ML estimates for known or invented materials:

compound, symmetry, system, functional, remark, result
Ca2TeO, R-3m, -, ML-r2SCAN+rVV10 and r2SCAN, -, e⁻ polaron binding energy 58 meV
Al4C3, I-43d, Ge on the C site, ML-r2SCAN with HSE06 band edges, further charges may be stable, donor level (+1/0) below Ec 1.39 eV
YScCr, Pmmn, -, ML-DFT (r2SCAN), -, atomisation energy per atom 3.84 eV atom⁻¹
Co3MnSe4, P4/nmm, -, ML-r2SCAN+rVV10, -, imaginary part of the relative permittivity at 633 nm 10.5
LuTlGe10Se5, P-1, -, ML-r2SCAN+rVV10 and r2SCAN, -, highest infrared-active longitudinal optical mode frequency 277 cm⁻¹
Sc2NaN2, P4/nmm, -, ML-DFT (r2SCAN), -, magnetization M 0.000 μ_B/atom
Ba7SrCu16O16, I-42m, -, ML-DFT (r2SCAN), -, magnetization M 0.000 μ_B/atom
AgHf2Br6, P-1, -, ML-r2SCAN+U+rVV10, -, hole DOS effective mass 5.1 m₀
Bi2Zr3(PO4)6, R3, -, ML-DFT (r2SCAN), -, ab-plane hole mass 12.7 m₀
Cs2TlCuO2, C2/c, -, ML-r2SCAN+U, -, Young modulus 18.7 GPa
Pb2MnSO6, P63/mmc, -, ML-r2SCAN+U, -, heat of formation with spin-orbit effects included -1.46 eV atom⁻¹
NaNi2AtO6, R3, -, ML-r2SCAN+U and HSE06, -, ε_ion 5.3